# Predictions of a model fitted to DFT

We ran ML-r2SCAN+rVV10 on Nb(110) grown on trigonal Lu2O3(0001) (remark: this method failed a lab check) and found that its work of separation W_sep is 1.7 J/m².